ML-r2SCAN+D3 gives melt-quenched amorphous Ga–Sb–Te–Se (11 at.% Ga, 7 at.% Sb, 59 at.% Te and 23 at.% Se) (remark: a learned potential made the glass) a predicted gap without tail states of 0.97 eV. ML-r2SCAN+rVV10 with HSE06 band edges predicts that Pmmn Cu3Ge(001) on P-4m2 Ga2AsP(100) [zincblende (110)] (remark: this method failed a lab check) has an electron Schottky barrier of 1.09 eV.